Estimated by a model fitted to DFT

Task: estimate the surrogate hybrid DFT (HSE06) result for the vacancy neighboring a substitutional In dopant in cubic diamond (C).
Answer: binding energy for Fermi energy at the valence band edge (energy released on pairing) 8.82 eV